Estimated by a model fitted to DFT

Crystal; Symmetry; Case; Theory; Result
zincblende Si0.5Ge0.5; -; tin substitutional on germanium adjacent to a nickel interstitial, an ordered alloy; surrogate HSE; binding energy for (Sn_Ge-Ni_i)^{+} from Sn_Ge^{0} + Ni_i^{+} (energy cost of separating the pair) 0.06 eV
molybdenite (MoS2); P6_3/mmc; copper substitutional on molybdenum adjacent to a nitrogen substitutional on sulfur; ML-predicted HSE; binding energy for (Cu_Mo-N_S)^{-} from Cu_Mo^{0} + N_S^{-} (energy cost of separating the pair) 0.29 eV
alpha-Al2O3; -; indium substitutional on aluminum adjacent to a chromium interstitial; ML-predicted HSE; binding energy for Fermi level at the valence band maximum (energy cost of separating the pair) -0.11 eV
diamond cubic Si; -; substitutional beryllium impurity adjacent to a substitutional palladium impurity; ML-predicted HSE; binding energy for Fermi level in the middle of the gap (energy cost of separating the pair) 1.22 eV
4H-SiC; -; magnesium substitutional on silicon adjacent to a nitrogen interstitial; ML-predicted HSE; binding energy for (Mg_Si-N_i)^{+} from Mg_Si^{0} + N_i^{+} (energy cost of separating the pair) 2 eV
wurtzite GaN; -; carbon substitutional on gallium adjacent to a native gallium interstitial; ML-predicted HSE; binding energy for (C_Ga-Ga_i)^{2+} from C_Ga^{+} + Ga_i^{+} (energy cost of separating the pair) 3.26 eV
α-quartz SiO2; -; fluorine substitutional on oxygen adjacent to a native oxygen interstitial; ML-HSE; binding energy for neutral defects (energy cost of separating the pair) 4.67 eV
cubic Y2O3; Ia-3; lanthanum substitutional on yttrium adjacent to a vacant oxygen site; estimated HSE; binding energy for neutral defects (energy cost of separating the pair) 0.09 eV
α-quartz GeO2; P3_121; beryllium substitutional on germanium adjacent to a zirconium substitutional on germanium; ML-HSE; binding energy for (Be_Ge-Zr_Ge)^{0} from Be_Ge^{0} + Zr_Ge^{0} (energy cost of separating the pair) 0.8 eV
wurtzite ZnO; P6_3mc; germanium substitutional on zinc adjacent to a sodium substitutional on zinc; ML-predicted HSE; binding energy for (Ge_Zn-Na_Zn)^{+} from Ge_Zn^{2+} + Na_Zn^{-} (energy cost of separating the pair) 1.11 eV
diamond-cubic Ge; Fd-3m; substitutional nitrogen impurity adjacent to a substitutional tellurium impurity; ML-predicted HSE; binding energy for Fermi level at the conduction band minimum (energy cost of separating the pair) 1.77 eV
rutile SnO2; P42/mnm; Se on O's site next to Zn on Sn's site; ML-predicted HSE; binding energy for (Se_O-Zn_Sn)^{-} from Se_O^{0} + Zn_Sn^{-} (energy cost of separating the pair) 1.63 eV